Estimated by a model fitted to DFT

crystal; theory; remark; result
Sr(001) on TiC(110) (rock salt structure); ML-r²SCAN+rVV10; this method has passed no lab check, and failed one on pairs that react; work of separation (WoS) 2.21 J/m²
Pm-3m MgAg(111) on Fm-3m NbC(100); ML-r²SCAN+rVV10; -; work of interfacial separation 1.67 J/m²
CsCl-type PrHg (111) grown on cubic CdTe (110); ML-r²SCAN+rVV10; this method failed a lab check: work of separation; work of interfacial separation 1.46 J/m²
1:2 ordered perovskite Ba3MgNb2O9 (10-12) grown on orthorhombic Sc2Te3 (001); ML-r²SCAN+rVV10; -; work of interfacial separation 0.86 J/m²
hexagonal MoN (10-10) grown on cubic LuMg (100); ML-r²SCAN+rVV10; -; work of interfacial separation 3.56 J/m²
tetragonal Ga2Te5 (101) grown on rhombohedral NaNO3 (10-14); ML-r²SCAN+rVV10; -; work of interfacial separation 0.21 J/m²
Sn (100) bonded to ζ-Fe2N-type W2C (101); ML-r²SCAN+rVV10; this method has passed no lab check, and failed one on pairs that react; work of separation (WoS) 2.47 J/m²
hexagonal Zr5Si3 (10-10) grown on cubic Ir (111); ML-r²SCAN+rVV10; -; work of interfacial separation 5.35 J/m²